Compound; Space group; Case; Functional; Remark; Result
tetragonal Au₄GaMg₃; P4/mmm, No. 123; -; ML-r²SCAN; -; estimated VBM–CBM gap 0.0 eV
tetragonal AgGaSe₄Zn₂; I-42m, No. 121; Sr on the Ag site; ML-HSE; further charges may be stable; (0/+) level relative to the valence band maximum 1.9 eV